Machine-learning estimates, not calculations

With surrogate r2SCAN+rVV10, we obtain for tetragonal Ba2OTe (001) covered by tetragonal ZnSnP2 (100) a work of separation of 0.31 J/m².

Calculations on TiAl (101) on top of N-terminated δ-MoN-type MoN (11−20) with surrogate r2SCAN+rVV10 (remark: this method has passed no lab check, and failed one on pairs that react) yield a work of separation of 3.54 J/m².

Calculations on hexagonal MoSe2 (0001) covered by orthorhombic Pd3S (001) with surrogate r2SCAN+rVV10 (remark: this method failed a lab check: work of separation) yield a work of separation of 1.04 J/m².

With surrogate r2SCAN+rVV10, we obtain for P63/mmc WB2(0001) on C2/c CaAl4O7(100) (remark: this method failed a lab check: work of separation) a work of separation of 1.93 J/m².

With surrogate r2SCAN+rVV10, we obtain for Cr (110) on top of TiAl-terminated antiperovskite-type Ti3AlN (001) (remark: this method has passed no lab check, and failed one on pairs that react) a work of separation of 3.27 J/m².

Calculations on tetragonal PbClF (001) covered by rhombohedral CuGaO2 (01-12) with surrogate r2SCAN+rVV10 yield a work of separation of 0.43 J/m².

Calculations on hexagonal BN (0001) covered by bct In (001) with surrogate r2SCAN+rVV10 (remark: this method failed a lab check: work of separation) yield a work of separation of 0.34 J/m².

With surrogate r2SCAN+rVV10, we obtain for orthorhombic Sb2Se3 (101) covered by tetragonal Ba2SnO4 (001) a work of separation of 0.26 J/m².

Calculations on trigonal Hf2N2S (0001) covered by Cu3Au-type HfIr3 (111) with surrogate r2SCAN+rVV10 (remark: this method failed a lab check: work of separation) yield a work of separation of 2.68 J/m².

Calculations on cubic ZrN (100) covered by B2 NdCd (110) with surrogate r2SCAN+rVV10 yield a work of separation of 1.78 J/m².

With surrogate r2SCAN+rVV10, we obtain for cubic LiCl (100) covered by orthorhombic MoGe2 (101) (remark: this method failed a lab check: work of separation) a work of separation of 0.61 J/m².

With surrogate r2SCAN+rVV10, we obtain for body-centered cubic Ta (110) covered by D03-ordered Fe3Al (100) a work of separation of 4.33 J/m².